Neural-network predictions for possibly hypothetical materials (not calculations).

Cs₃F₇Si [P4/mbm, no. 127]
functional: ML-DFT-r2SCAN
refractive index n: 1.473

GaSi₃Y₃ [Imm2, no. 44]
functional: ML-DFT-r2SCAN
DOS(EF): 0.369 per eV per atom

CNSn₂Zr₄ [P-3m1, no. 164]
functional: ML-DFT-r2SCAN
elastic anisotropy index Aᵁ: 0.082

Sc6IrTe2 [P-62m], (10-10) surface
functional: ML-DFT-r2SCAN
azimuthally averaged tensile surface stress: -0.04 N/m

Au₇BiTh₂Zr [I4mm, no. 107]
functional: ML-DFT-r2SCAN
elastic stiffness constant C13: 100 GPa

O₂₆S₄Te₄Tm₄ [P-1, no. 2]
functional: ML-DFT-r2SCAN
elastic stiffness constant C12: 17 GPa

K(110) on an ε-TaN-type TaN(11−20) substrate
functional: ML-r2SCAN+rVV10
remark: this method failed a lab check
angle of contact: 0 deg

GaMnSn₂ [I4/mmm, no. 139]
functional: ML-DFT-r2SCAN
tensile modulus: 68 GPa

BaAg2MgV2O8 [P-3]
functional: ML-DFT-r2SCAN
volume per atom: 13.4 Å^3/atom

CoCuNi₂Sc₄ [Cm, no. 8]
functional: ML-DFT-r2SCAN
transport spin polarization: 17 %

EuMgSn2F8 [I41/amd]
functional: ML-DFT-r2SCAN
μ_0M_s: 0.429 T

MnMoPt₂ [P4/mmm, no. 123]
functional: ML-DFT-r2SCAN
bulk resistivity × electron mean free path: 14.5 ×10⁻¹⁶ Ω m²

B₃Ba₃Ru [P1, no. 1]
functional: ML-DFT-r2SCAN
density ρ: 4.70 g/cm3

B₃C₃Mn₂₃ [R3m, no. 160]
functional: ML-DFT-r2SCAN
bulk modulus divided by modulus of rigidity: 1.189

CaCoTi₂ [P4/mmm, no. 123]
functional: ML-DFT-r2SCAN
interband part of Im ε(ω) at a photon energy of 0.75 eV: 29.3

AlCaPd₂Zn [I-4m2, no. 119]
functional: ML-DFT-r2SCAN
reflectivity for light of wavelength 450 nm: 58.2 %

Na₂Np₃O₁₂Pt [C2/m, no. 12]
functional: ML-DFT-r2SCAN
density of states effective mass for electrons: 6.1 m_0

GdO₆PuRa₂ [Fm-3m, no. 225]
functional: ML-DFT-r2SCAN
energy separation to the next valence band of the same spin: 0.016 eV

K2CaZnSb2 [Pmc21]
functional: ML-DFT-r2SCAN
electronic band gap at the r2SCAN level without SOC: 0.78 eV

BaMg₂P₂ [P-3m1, no. 164]
functional: ML-r2SCAN+rVV10
κ_min: 0.84 W/m·K

C₁₀H₁₆Br₄O [C2/c, no. 15]
functional: ML-r2SCAN+rVV10 shifted to the HSE06 gap
optical constant n at 589 nm: 1.76

Al₄As₃NV₈ [P-3m1, no. 164]
functional: ML-DFT-r2SCAN
average sound speed v_avg: 4.43 km/s

AgLaRh [P1, no. 1]
functional: ML-DFT-r2SCAN
average sound speed v_avg: 1.72 km/s

Ga₂LaPt₃ [P6/mmm, no. 191]
functional: ML-DFT-r2SCAN
elastic stiffness constant C33: 291 GPa